ML-hybrid DFT (HSE06) gives Mg₂Cr₉CdAs₁₂O₄₈ (space group P4/mnc, No. 128) an estimated VBM–CBM gap of 2.88 eV. ML-hybrid DFT (HSE06) gives Ca6S5 (space group P-31m) an estimated VBM–CBM gap of 0.00 eV. ML-evGW0 gives Mg3WN4 (space group Pnma) an estimated VBM–CBM gap of 5.33 eV. ML-hybrid DFT (HSE06) gives CuCrAs₂S₆ (space group C2, No. 5) an estimated VBM–CBM gap of 1.48 eV. ML-hybrid DFT (HSE06) predicts that Sr(H₂PO₂)₂ (space group Ccce, No. 68) has an estimated VBM–CBM gap of 6.85 eV. ML-hybrid DFT (HSE06) predicts that Rb₂B₁₂H₁₂ (space group Fm3̄, No. 202) has an estimated VBM–CBM gap of 6.81 eV. ML-hybrid DFT (HSE06) predicts that AgHg₃Ti₃NbO₁₂ (space group R3, No. 146) has an estimated VBM–CBM gap of 2.75 eV. ML-hybrid DFT (HSE06) gives K₂HfRe₆O₂₅ (space group Cmcm, No. 63) an estimated VBM–CBM gap of 4.09 eV. an ML model of an optimally tuned hybrid with spin-orbit coupling gives MgCa₃S₄ (space group P4̄3m, No. 215) an estimated VBM–CBM gap of 5.44 eV. ML-G0W0 with spin-orbit coupling predicts that Er₂Cd₂SiP₂Se₁₀ (space group C2/m, No. 12) (remark: 4f levels left out) has an estimated VBM–CBM gap of 2.25 eV. ML-evGW0 predicts that ZnIn₂GeN₄ (space group I4̄2m, No. 121) has an estimated VBM–CBM gap of 1.54 eV. ML-hybrid DFT (HSE06) predicts that CsSiAsS (space group R3m, No. 160) has an estimated VBM–CBM gap of 1.93 eV.